Machine-learning estimates for real and hypothetical materials

Ti4O5(101) (I4/m)/ZnS(110) (F-43m) by ML-r²SCAN+rVV10 with HSE06 band edges (remark: this method failed a lab check) -> electron injection barrier 1.04 eV
Fm-3m Pt(110) on Fm-3m MgO(100) by ML-r²SCAN+rVV10 with HSE06 band edges (remark: this method failed a lab check) -> electron injection barrier 3.84 eV
P6/mmm BaAg5(10-10) on Fd-3m MgAl2O4(110) by ML-r²SCAN+rVV10 with HSE06 band edges (remark: this method failed a lab check) -> electron injection barrier 2.92 eV
Mg(10-10) (P6_3/mmc)/Sm2Si2O7(001) (P2_1/c), lattice match 3 by ML-r²SCAN+rVV10 with HSE06 band edges (remark: this method failed a lab check; 4f levels left out) -> electron injection barrier 1.64 eV
PdSi(101) (Pnma)/SnO2(100) (P4_2/mnm) by ML-r²SCAN+rVV10 with HSE06 band edges (remark: this method failed a lab check) -> electron injection barrier -0.28 eV
P-6m2 NbN(10-11) on Fm-3m PbTe(111), fit 2 by ML-r²SCAN+rVV10 with HSE06 band edges (remark: this method failed a lab check) -> electron injection barrier -0.62 eV
Fe4N(110) (Pm-3m)/CaNb2O4(100) (Pbcm) by ML-r²SCAN+rVV10 with HSE06 band edges (remark: this method failed a lab check) -> electron injection barrier 1.66 eV
P21/m TaS3(10-1) on Fd-3m Si(110) by ML-r²SCAN+rVV10 with HSE06 band edges (remark: this method failed a lab check) -> electron injection barrier 0.41 eV
TiIr3(100) (Pm-3m)/Sr2GeSe4(010) (Ama2) by ML-r²SCAN+rVV10 with HSE06 band edges (remark: this method failed a lab check) -> electron injection barrier 0.66 eV
Pm-3m ScAl3(100) on R-3m KErTe2(10-14) by ML-r²SCAN+rVV10 with HSE06 band edges (remark: this method failed a lab check; 4f levels left out) -> electron injection barrier 0.50 eV
HfTe2(0001) (P-3m1)/HfZrO4(001) (P-1) [baddeleyite (001)] by ML-r²SCAN+rVV10 with HSE06 band edges (remark: this method failed a lab check) -> electron injection barrier 2.25 eV
Zr2InN(0001) (P6_3/mmc)/HfSiO4(101) (I4_1/amd) by ML-r²SCAN+rVV10 with HSE06 band edges (remark: this method failed a lab check) -> electron injection barrier 2.59 eV
Pm-3m VRh3(111) on R-3m Bi2Se3(0001) by ML-r²SCAN+rVV10 with HSE06 band edges (remark: this method failed a lab check) -> electron injection barrier -0.73 eV
Ti(10-10) (P6_3/mmc)/BiOF(001) (P4/nmm) by ML-r²SCAN+rVV10 with HSE06 band edges (remark: this method failed a lab check) -> electron injection barrier 1.07 eV
CuAl2(110) (I4/mcm)/GaSb(100) (F-43m) by ML-r²SCAN+rVV10 with HSE06 band edges (remark: this method failed a lab check) -> electron injection barrier 0.60 eV
ScRh3(111) (Pm-3m)/SrZn2P2(0001) (P-3m1) by ML-r²SCAN+rVV10 with HSE06 band edges (remark: this method failed a lab check) -> electron injection barrier 0.57 eV
HfB2(10-11) (P6/mmm)/PdS2(001) (Pbca) by ML-r²SCAN+rVV10 with HSE06 band edges (remark: this method failed a lab check) -> electron injection barrier 0.45 eV
Nb3Ge(110) (Pm-3n)/KTaO3(110) (Pm-3m) by ML-r²SCAN+rVV10 with HSE06 band edges (remark: this method failed a lab check) -> electron injection barrier -0.23 eV
Re(0001) (P6_3/mmc)/SiO2(001) (I-42d) by ML-r²SCAN+rVV10 with HSE06 band edges (remark: this method failed a lab check) -> electron injection barrier 3.37 eV
Ti(0001) (P6_3/mmc)/Sr3V2O8(01-15) (R-3m) by ML-r²SCAN+rVV10 with HSE06 band edges (remark: this method failed a lab check) -> electron injection barrier 0.54 eV
MoO2(001) (P4_2/mnm)/Cu2ZnSiTe4(001) (I-42m) by ML-r²SCAN+rVV10 with HSE06 band edges (remark: this method failed a lab check) -> electron injection barrier 0.39 eV
TiW(100) (Fd-3m) [bcc (100)]/NaHoS2(10-14) (R-3m) by ML-r²SCAN+rVV10 with HSE06 band edges (remark: this method failed a lab check; 4f levels left out) -> electron injection barrier 0.41 eV
Ru(0001) (P6_3/mmc)/MgSiN2(010) (Pna2_1) by ML-r²SCAN+rVV10 with HSE06 band edges (remark: this method failed a lab check) -> electron injection barrier 2.97 eV
V2AlC(0001) (P6_3/mmc)/CaZn2As2(0001) (P-3m1) by ML-r²SCAN+rVV10 with HSE06 band edges (remark: this method failed a lab check) -> electron injection barrier 0.47 eV
FePt(100) (P4/mmm)/InAs(110) (F-43m) by ML-r²SCAN+rVV10 with HSE06 band edges (remark: this method failed a lab check) -> electron injection barrier -0.37 eV
P-6m2 WC(10-10) on Ia-3 Y2O3(110) by ML-r²SCAN+rVV10 with HSE06 band edges (remark: this method failed a lab check) -> electron injection barrier 2.34 eV
Na(100) (Im-3m)/Sb2Te3(0001) (R-3m) by ML-r²SCAN+rVV10 with HSE06 band edges (remark: this method failed a lab check) -> electron injection barrier -0.42 eV
Li(110) (Im-3m)/PbSe(100) (Fm-3m) by ML-r²SCAN+rVV10 with HSE06 band edges (remark: this method failed a lab check) -> electron injection barrier -0.38 eV
Hf(10-10) (P6_3/mmc)/GdAlO3(001) (Pnma) by ML-r²SCAN+rVV10 with HSE06 band edges (remark: this method failed a lab check; 4f levels left out) -> electron injection barrier 2.44 eV
NiSi2(110) (Fm-3m)/AlAs(110) (F-43m) by ML-r²SCAN+rVV10 with HSE06 band edges (remark: this method failed a lab check) -> electron injection barrier 0.72 eV
Pnma IrGe(011) on Pm-3m CsPbCl3(110) by ML-r²SCAN+rVV10 with HSE06 band edges (remark: this method failed a lab check) -> electron injection barrier 0.84 eV
Cmcm YGe(001) on Pnma MgB4(001) by ML-r²SCAN+rVV10 with HSE06 band edges (remark: this method failed a lab check) -> electron injection barrier 0.83 eV